In place of calculations or measurements, all entries below give a machine-learned model's estimate of what the named method would yield. Some random noise has been added.

Our ML-hybrid DFT (HSE06) estimate of the binding energy (positive if they attract) (between neutral defects) for a complex of a Cu dopant on a Si site and a missing Ge atom in zinc blende Si0.5Ge0.5 (an ordered alloy) is 0.94 eV.
With exchange and correlation described by ML-hybrid DFT (HSE06), the neutral-interstitial binding energy for diamond-cubic germanium containing an extra Ru atom between lattice sites attached to the dopant-decorated vacancy Sn2V is 3.1 eV.
For Cu at an interstitial site trapped by a complex of one vacancy and one S on adjoining lattice sites in diamond cubic Si (Fd-3m) (remark: all defects neutral), the interstitial-to-cluster binding energy expected from ML-hybrid DFT (HSE06) is about 3.3 eV.
The interstitial detachment energy (cost of moving the added interstitial far from the cluster, all species neutral) obtained with ML-hybrid DFT (HSE06) for the dopant-decorated vacancy BiV in silicon (Si) with interstitial Fe attached is 2.7 eV.
For the E_b for neutral defects (energy released on pairing) for a pair made of interstitial Li and a Se substitutional in diamond-cubic germanium, the ML-hybrid DFT (HSE06) value is about 0.5 eV.
Q: What is the ML-hybrid DFT (HSE06) binding energy (positive if they attract) (between neutral defects) for C on Ge's site next to interstitial Mn in zinc-blende SiGe (F-43m, an ordered alloy)? A: 0.76 eV.
The table lists the ML-hybrid DFT (HSE06) total complex binding energy (summed formation energies of the neutral constituents minus that of the neutral cluster) for a cluster of two N and two Ge substituted next to a vacancy in Si (silicon) as about 6.17 eV.
The table lists the ML-hybrid DFT (HSE06) binding energy (positive if they attract) (between neutral defects) for interstitial Co next to interstitial Co in zinc-blende SiGe (F-43m, an ordered alloy) as 1.2 eV.
With ML-hybrid DFT (HSE06), the interstitial-to-cluster binding energy for the vacancy-dopant cluster AlV in diamond-cubic germanium (Fd-3m) with the S interstitial attached (remark: all defects neutral) is about 3.5 eV.
Within the ML-hybrid DFT (HSE06) approximation, the interstitial binding energy (relative to the existing neutral cluster and a distant neutral interstitial, positive if bound) for interstitial Cl bound to a monovacancy with three Zn substituted in its first shell in silicon-I takes the value about 5.0 eV.
Using ML-hybrid DFT (HSE06), we find that the incremental interstitial binding energy for an extra Al atom between lattice sites bound to the vacancy-dopant cluster AsV in diamond-cubic Ge (Fd-3m) (remark: all defects neutral) is 5.4 eV.
At the ML-hybrid DFT (HSE06) level, the Eb for neutral defects (energy released on pairing) for a pair made of the cobalt interstitial and the tungsten interstitial (Co_i–W_i) in zinc-blende Si0.5Ge0.5 (F-43m, an ordered alloy) is 1.1 eV.
Within ML-hybrid DFT (HSE06), the binding energy (positive if they attract) (between neutral defects) for a chromium–boron defect pair (Cr<sub>i</sub>–B<sub>Ge</sub>) in zincblende SiGe (modeled as an ordered alloy) comes to 1.0 eV.
The entry for the complex formed when the Pd interstitial joins a vacancy decorated with one S on adjacent substitutional sites in Ge records the ML-hybrid DFT (HSE06) capture energy (drop in energy on adding one neutral interstitial to the neutral cluster) as about 3.1 eV.
With the ML-hybrid DFT (HSE06) functional, the binding energy (neutral defects, positive if bound) for a pair made of a tantalum interstitial and substitutional gallium in diamond cubic Si works out to 1.6 eV.
Turning to Br on Ge's site next to interstitial Ta in diamond-cubic Ge (Fd-3m), the ML-hybrid DFT (HSE06) association energy (energy released on pairing) for neutral defects amounts to about 2.4 eV.
The predicted incremental interstitial binding energy for the MgV cluster in diamond cubic elemental silicon with the Li_i defect attached (remark: all defects neutral), using ML-hybrid DFT (HSE06), is about 1.34 eV.
For a system consisting of the Au–Na complex (Au_Si–Na_Ge) in zincblende SiGe (an ordered alloy), the ML-hybrid DFT (HSE06) binding energy (positive if they attract) (between neutral defects) is 1.8 eV.
